Approximate values from a learned model for known or invented materials.

Calculations on F-43m InP(110) on F-43m GaN(110) with ML-r2SCAN+rVV10 with HSE06 band edges yield a valence-band offset (InP minus GaN) of 1.12 eV.
With ML-r2SCAN+rVV10 with HSE06 band edges, we obtain for SrSnO3(010) on hexagonal ZnS(10-10), lattice match 3 a valence-band offset (SrSnO3 minus ZnS) of -1.22 eV.
Calculations on BaSe(100) on cubic GeTe(100) with ML-r2SCAN+rVV10 with HSE06 band edges yield a valence-band offset (BaSe minus GeTe) of -1.71 eV.
With ML-r2SCAN+rVV10 with HSE06 band edges, we obtain for Fm-3m RbF(100) on C2/c SnNb2O6(001) a valence-band offset (RbF minus SnNb2O6) of -2.62 eV.